Estimates, from a fitted model

For each compound: ML-estimated mean atomic volume [Å³]; ML-estimated bulk modulus [GPa]; ML-estimated fusion temperature [kelvins]; ML-estimated formation enthalpy [eV/atom]; ML-estimated highest phonon frequency [cm⁻¹]
V2Ca3H2O5 | 11.2 108 1828 -2.45 1258
BaC4W | 15.1 104 2163 -0.05 1427
Fe1.65Ga0.35O3 | 10.3 209 1690 -1.78 703
orthorhombic TmSeClO3 (Pna2_1, No. 33) | 17.9 43.5 1130 -2.27 808
YbPbAu | 25 69 1208 -0.68 142
BiAl0.995Ca0.005O3 | 11.4 135 1501 -2.34 732
KNdTi2O6 | 12.2 153 1925 -3.33 833
As3Pd5 | 15.5 138 1148 -0.43 232
KNa3GeO4 | 14.7 51 1218 -2.00 776
TlSr2YZn2O7 | 14.0 114 1725 -2.45 627
Hg1.03Ba2Ca2Cu2.97O8.13 | 14.7 94 1537 -1.94 614
FeSi6H8O4 | 13.0 24.9 626 -0.79 2166
Rb4CaAs6O18 | 16.4 45.9 1123 -1.88 954
TiBr0.1Cl0.9O | 17.4 31.0 1344 -2.65 661
NaH5C5N3ClO3 | 11.4 14.6 501 -0.45 2982
K2Zn5Sb4 | 26 32.6 936 -0.32 186